Read every value below as a machine-learned estimate of what the stated method would give, not as a calculation or measurement. Some random noise has been added.

As for Au(111) on TiO2-ended cubic perovskite-type SrTiO3(001) with O at an areal density of 6.6 nm^-2 where the two meet (remark: not checked against measurements), the interfacial work of separation with estimated r2SCAN comes out at 0.8 J/m².
Note that the estimated r2SCAN relaxed work of separation for W(110) on α-cristobalite-type SiO2(111) with P at a coverage of 0.40 ML trapped beneath the film (remark: not checked against measurements) is 0.25 J/m2.
With estimated r2SCAN, the relaxed interfacial work of separation for Rh(111) on SiO2(111) (α-cristobalite structure) with 8.6e14 H atoms per square centimetre trapped beneath the film (remark: not checked against measurements) is 0.53 J/m2.
The estimated r2SCAN+rVV10 work of adhesion (energy per area to part the interface into relaxed surfaces, leaving the impurity where the energy is lower) for Pd(001) deposited over 10.3 atoms of Si per square nanometre on NbN(001) (rock salt structure) (remark: this method has passed no lab check, and failed one on pairs that react) is about 2.4 J/m².
The estimated r2SCAN value of the impurity-modified work of separation for the Ni(001)-on-SrO(001) (rock salt structure) interface carrying C at a dose of 1.1e15 cm^-2 (remark: not checked against measurements) is about 0.5 J/m².
What does estimated r2SCAN+rVV10 give for the interfacial work of separation of an overlayer of Li(110) on TaN-ended ε-Fe2N-type Ta2N(-12-11) with 3.9 atoms/nm² of F at the buried interface (remark: this method has passed no lab check, and failed one on pairs that react)? 1.66 J/m2.
Estimated r2SCAN+rVV10 predicts the relaxed work of separation (impurity left on the energetically preferred surface) for the Re(0001)/tugarinovite-type MoO2(-101) interface with N at an areal density of 9.9 nm^-2 (remark: this method has passed no lab check, and failed one on pairs that react) to be 1.0 J/m².
Note on the CuAu(101)/TaC(001) (rock salt structure) boundary decorated with 13.9 Cr atoms per square nanometre (remark: not checked against measurements): film-substrate work of separation (including relaxation, with the impurity remaining on the surface where it is more stable) with estimated r2SCAN is 2.9 J/m2.
Q: What is the estimated r2SCAN relaxed film-substrate work of separation for Zn(0001) on β-gallia-type Ga2O3(100) with a sheet density of 1.0e15 N atoms per cm² where the two meet (remark: not checked against measurements)? A: about 0.1 J/m2.
Within estimated r2SCAN+rVV10, the work of separation (relaxed, with the impurity staying on whichever surface gives the lower energy) for an interface holding 3.2e14 atoms/cm² of O between Fe(110) and BaO-ended cubic perovskite-type BaTiO3(001) (remark: this method failed a lab check: a work of adhesion's change between two substrates) comes to 0.3 J/m2.
Estimated r2SCAN predicts the relaxed work of separation (impurity left on the energetically preferred surface) for the TiN(001)-on-Ta3N5(110) (pseudobrookite structure) interface carrying Cl at 0.19 monolayer coverage (remark: not checked against measurements) to be about 0.0 J/m2.
The value we adopt for the estimated r2SCAN work of separation after relaxation of Pb(111) on baddeleyite-type ZrO2(-111) with 7.5 atoms/nm² of Al between them (remark: not checked against measurements) is 0.65 J/m².
If estimated r2SCAN+rVV10 is used for the interface between W(110) and andalusite-type Al2SiO5(001) containing 3.3e14 F atoms per square centimetre (remark: this method failed a lab check: a work of adhesion's change between two substrates), the resulting relaxed work of adhesion is 1.66 J/m2.
Note on ZrO2(101) (tetragonal zirconia structure) coated with Mo(110), with S at an areal density of 11.7 nm^-2 at the boundary (remark: not checked against measurements): relaxed separation energy per unit area with estimated r2SCAN is about 0.0 J/m².
Method: estimated r2SCAN; property: relaxed work of separation (cost per unit area of detaching the film, with the impurity on the more favourable face); structure: the Pd(001)-on-corundum-type Al2O3(11-20) interface carrying 5.6 N atoms per square nanometre (remark: not checked against measurements); value: 0.23 J/m2.
The table lists the estimated r2SCAN work of separation after relaxation for Ag(111)/rock salt-type TiN(110) with 11.2 atoms of Cl per square nanometre between film and substrate (remark: not checked against measurements) as 1.2 J/m².
Question: For a film of TiAl(101) on La2SiO5(-101) (X1 oxyorthosilicate structure) with 9.7 atoms/nm² of C at the interface (remark: this method failed a lab check: a work of adhesion's change between two substrates), what is the relaxed separation work in estimated r2SCAN+rVV10? Answer: 1.12 J/m².
